- crystalline MoWC2 in contact with a-Al2O3: ML-DFT-r2SCAN (remark: a learned potential made the glass; this method failed a lab check) effective workfunction Φ_eff 4.19 eV
- largely disordered Ni3Cr in contact with a-HfO2, interfacial oxygen 2 nm⁻²: ML-DFT-r2SCAN (remark: a learned potential made the glass; this method failed a lab check) effective workfunction Φ_eff 4.54 eV
- crystalline Ti3ZrC4 in contact with a-ZrO2, interfacial oxygen 7 nm⁻²: ML-DFT-r2SCAN (remark: a learned potential made the glass; this method failed a lab check) effective workfunction Φ_eff 3.74 eV
- largely disordered HfPt on amorphous ZrO2 with 4.5 O/nm² between them: ML-DFT-r2SCAN (remark: a learned potential made the glass; this method failed a lab check) effective workfunction Φ_eff 3.66 eV
- crystalline TiVN2 in contact with a-ZrO2: ML-DFT-r2SCAN (remark: a learned potential made the glass; this method failed a lab check) effective workfunction Φ_eff 3.76 eV
- Zn3Zr in contact with a-HfO2: ML-DFT-r2SCAN (remark: a learned potential made the glass; this method failed a lab check) effective workfunction Φ_eff 3.67 eV
- Au3Pt on amorphous HfO2: ML-DFT-r2SCAN (remark: a learned potential made the glass; this method failed a lab check) effective workfunction Φ_eff 5.02 eV
- crystalline W3ZrC4 on amorphous ZrO2 with 4.5 O/nm² between them: ML-DFT-r2SCAN (remark: a learned potential made the glass; this method failed a lab check) effective workfunction Φ_eff 3.96 eV
- Al3Sb in contact with a-Al2O3: ML-DFT-r2SCAN (remark: a learned potential made the glass; this method failed a lab check) effective workfunction Φ_eff 3.66 eV
- crystalline HfInN2 in contact with a-HfO2: ML-DFT-r2SCAN (remark: a learned potential made the glass; this method failed a lab check) effective workfunction Φ_eff 3.96 eV
- NbMn on amorphous Al2O3: ML-DFT-r2SCAN (remark: a learned potential made the glass; this method failed a lab check) effective workfunction Φ_eff 3.90 eV
- crystalline TaW in contact with a-ZrO2, interfacial oxygen 7 nm⁻²: ML-DFT-r2SCAN (remark: a learned potential made the glass; this method failed a lab check) effective workfunction Φ_eff 4.05 eV
- crystalline W3ZrN4 in contact with a-Al2O3, interfacial oxygen 2 nm⁻²: ML-DFT-r2SCAN (remark: a learned potential made the glass; this method failed a lab check) effective workfunction Φ_eff 5.27 eV
- Bi3Cu in contact with a-HfO2, interfacial oxygen 4.5 nm⁻²: ML-DFT-r2SCAN (remark: a learned potential made the glass; this method failed a lab check) effective workfunction Φ_eff 4.98 eV
- Mo3Sn in contact with a-HfO2: ML-DFT-r2SCAN (remark: a learned potential made the glass; this method failed a lab check) effective workfunction Φ_eff 4.08 eV
- W3Ru on amorphous Al2O3 with 2 O/nm² between them: ML-DFT-r2SCAN (remark: a learned potential made the glass; this method failed a lab check) effective workfunction Φ_eff 4.39 eV